Crystal; Space group; Theory; Incompressibility [GPa]
BPt2Se2NF12; P-1; ML-r²SCAN+rVV10; 20.4
Al5Sr3Ba2Ge; P-6m2; ML-r2SCAN; 36.3